LaSc0.5Ga0.5O3/Sr0.5Ba0.5TiO3 heterojunction on a (001) BiScO3 substrate | an ML model of a dielectric-dependent hybrid + SOC (remark: this method failed a lab check) | conduction-band offset (second layer minus the first layer): -2.98 eV
PbTiO3/Bi0.5La0.5InO3 heterojunction on a (001) LaAlO3 substrate | an ML model of a dielectric-dependent hybrid + SOC (remark: this method failed a lab check) | conduction-band offset (second layer minus the first layer): 1.35 eV
PbSnO3/LaGaO3 heterojunction on a (001) Sr0.5Ca0.5ZrO3 substrate | an ML model of a dielectric-dependent hybrid + SOC (remark: this method failed a lab check) | conduction-band offset (second layer minus the first layer): 1.77 eV
β-Al1.25In0.25Ga0.5O3/β-Ga1.75In0.25O3 heterojunction on a (001) β-Al1.5Ga0.5O3 substrate | an ML model of a dielectric-dependent hybrid + SOC (remark: this method failed a lab check) | conduction-band offset (second layer minus the first layer): -0.89 eV
KSb0.5Nb0.5O3/K0.5Ag0.5Ta0.25Sb0.75O3 heterojunction on a (001) PrScO3 substrate | an ML model of a dielectric-dependent hybrid + SOC (remark: this method failed a lab check) | conduction-band offset (second layer minus the first layer): -1.33 eV
β-In0.25Al0.75GaO3/β-Al1.25In0.5Ga0.25O3 heterojunction on a (010) β-Ga2O3 substrate | an ML model of a dielectric-dependent hybrid + SOC (remark: this method failed a lab check) | conduction-band offset (second layer minus the first layer): -0.12 eV
β-Al0.5In0.25Ga1.25O3/β-AlGa0.5In0.5O3 heterojunction on a (010) β-AlIn0.25Ga0.75O3 substrate | an ML model of a dielectric-dependent hybrid + SOC (remark: this method failed a lab check) | conduction-band offset (second layer minus the first layer): -0.21 eV
BaZrO3/PbSnO3 heterojunction on a (001) BaTiO3 substrate | an ML model of a dielectric-dependent hybrid + SOC (remark: this method failed a lab check) | conduction-band offset (second layer minus the first layer): -1.31 eV
Ba0.5Sr0.5Sn0.5Ti0.5O3/CaSnO3 on LaGa0.25In0.75O3(001) | an ML model of a dielectric-dependent hybrid + SOC (remark: this method failed a lab check) | conduction-band offset (second layer minus the first layer): -0.87 eV
SrZrO3/CaTi0.25Zr0.75O3 heterojunction on a (001) Ca0.5Pb0.5Zr0.5Ge0.5O3 substrate | an ML model of a dielectric-dependent hybrid + SOC (remark: this method failed a lab check) | conduction-band offset (second layer minus the first layer): -0.80 eV
KTaO3/Sr0.5Ca0.5TiO3 on SrTiO3(001) | an ML model of a dielectric-dependent hybrid + SOC (remark: this method failed a lab check) | conduction-band offset (second layer minus the first layer): 0.17 eV
β-AlGa0.75In0.25O3/β-Al0.25In0.25Ga1.5O3 heterojunction on a (−201) β-Al0.25In0.25Ga1.5O3 substrate | an ML model of a dielectric-dependent hybrid + SOC (remark: this method failed a lab check) | conduction-band offset (second layer minus the first layer): -0.49 eV
Ca0.5Sr0.5HfO3/Pb0.5Ca0.5HfO3 heterojunction on a (001) AgTa0.25Nb0.75O3 substrate | an ML model of a dielectric-dependent hybrid + SOC (remark: this method failed a lab check) | conduction-band offset (second layer minus the first layer): -0.61 eV
Bi0.5La0.5ScO3/Sr0.5Ba0.5TiO3 heterojunction on a (001) LaAl0.75Ga0.25O3 substrate | an ML model of a dielectric-dependent hybrid + SOC (remark: this method failed a lab check) | conduction-band offset (second layer minus the first layer): -1.24 eV
β-Al0.25In0.5Ga1.25O3/β-Al0.75In0.5Ga0.75O3 on β-In0.5Ga1.5O3(001) | an ML model of a dielectric-dependent hybrid + SOC (remark: this method failed a lab check) | conduction-band offset (second layer minus the first layer): 0.23 eV
β-Ga1.25Al0.75O3/β-In0.25Al0.75GaO3 heterojunction on a (−201) β-Al0.5Ga1.5O3 substrate | an ML model of a dielectric-dependent hybrid + SOC (remark: this method failed a lab check) | conduction-band offset (second layer minus the first layer): -0.09 eV